A fitted model's guesses for known or invented materials:

* monoclinic Mg4Si3O10 (110) (No. 9), from the bulk band edges: ML-HSE06 hybrid DFT VBM depth below vacuum 8.53 eV
* triclinic ScPSe2O2 (010) (No. 2), from the bulk band edges: ML-HSE06 hybrid DFT VBM depth below vacuum 6.72 eV
* cubic AlBa2AsO6 (110) (No. 225), from the bulk band edges: ML-r2SCAN meta-GGA VBM depth below vacuum 6.04 eV
* orthorhombic GaRbF4 (210) (No. 62), from the bulk band edges: ML-HSE06 hybrid DFT VBM depth below vacuum 10.47 eV
* Sr2Nb4CdWO16 (R3m), (10-14) surface, from the bulk band edges: ML-r2SCAN meta-GGA VBM depth below vacuum 7.25 eV
* orthorhombic Ga2Te3 (100) (No. 44), from the bulk band edges: ML-r2SCAN meta-GGA VBM depth below vacuum 5.09 eV
* CoSe (P63mc), (10-10) surface, from the bulk band edges: ML-r2SCAN meta-GGA VBM depth below vacuum 5.66 eV
* triclinic Ti3P4O20 (011) (No. 2), from the bulk band edges: ML-HSE06 hybrid DFT VBM depth below vacuum 9.80 eV
* monoclinic Ti2Sc2O7 (20-3) (No. 12), from the bulk band edges: ML-HSE06 hybrid DFT VBM depth below vacuum 8.38 eV
* wurtz-kesterite SnCoLi2S4 (100), from the bulk band edges: ML-HSE06 hybrid DFT VBM depth below vacuum 6.97 eV
* rhombohedral CaBa2B6S12 (11-20) (No. 167), from the bulk band edges: ML-r2SCAN meta-GGA VBM depth below vacuum 6.15 eV
* monoclinic ReZrMg3Sr2O10 (10-2) (No. 4), from the bulk band edges: ML-HSE06 hybrid DFT VBM depth below vacuum 3.93 eV
* monoclinic Cr2InKO8 (001) (No. 8), from the bulk band edges: ML-HSE06 hybrid DFT VBM depth below vacuum 7.28 eV
* monoclinic RaO6 (100) (No. 15), from the bulk band edges: ML-r2SCAN meta-GGA VBM depth below vacuum 5.41 eV
* hexagonal CaSHBr (10-10) (No. 186), from the bulk band edges: ML-r2SCAN+rVV10 VBM depth below vacuum 6.88 eV
* rhombohedral ZnCd2TeO6 (01-12) (No. 146), from the bulk band edges: ML-r2SCAN meta-GGA VBM depth below vacuum 6.68 eV
* orthorhombic ZnAg2I4 (110) (No. 31), from the bulk band edges: ML-r2SCAN+rVV10 VBM depth below vacuum 6.20 eV
* Sr3GeS4 (Pmmm), (001) surface, from the bulk band edges: ML-r2SCAN meta-GGA VBM depth below vacuum 4.19 eV
* CaSr2P2 (P-3m1), (10-11) surface, from the bulk band edges: ML-r2SCAN meta-GGA VBM depth below vacuum 2.89 eV
* triclinic Cd3Cs6Se4O2 (001) (No. 2), from the bulk band edges: ML-r2SCAN+rVV10 VBM depth below vacuum 3.25 eV
* cubic K2B6H6 (111) (No. 225), from the bulk band edges: ML-HSE06 hybrid DFT VBM depth below vacuum 6.68 eV
* triclinic RuVF6 (10-1) (No. 2), from the bulk band edges: ML-HSE06 hybrid DFT VBM depth below vacuum 7.48 eV
* triclinic Fe4Mn3Ge6O24 (010) (No. 2), from the bulk band edges: ML-HSE06 hybrid DFT VBM depth below vacuum 8.37 eV
* Al2TeO6 (Pnnm), (101) surface, from the bulk band edges: ML-r2SCAN meta-GGA VBM depth below vacuum 7.80 eV